Estimates, from a fitted model

# ML-estimated lattice constant a [Angstrom]; ML-estimated isotropic shear modulus [GPa]; ML-estimated atomic volume [Å³]; ML-estimated Debye temperature [kelvin]
Fe₂.₅₈₄Cr₀.₁₃₆Al₀.₁₆O₄ (Fd3̄m): 8.24 64 10.39 552
AuZn₂Mn (Fm3̄m): 6.060 33.3 15.22 233
BaFAg₀.₁₇Nd₁.₈₃S₃ (P4/nmm): 6.62 34.3 23.3 277
Sr₀.₂Ca₀.₈Al₂Si₂ (P3̄m1): 4.117 39.0 21.6 434
Ni₃Si₂Y (P6/mmm): 5.423 80 14.01 478
TbCuAl3 (I4mm): 4.158 57 18.23 419
Ni₀.₀₅Rh₁.₁₇Te₂ (P3̄m1): 4.631 31.8 22.3 214
TlDyTe₂ (I4₁/amd): 4.637 19.7 33.6 154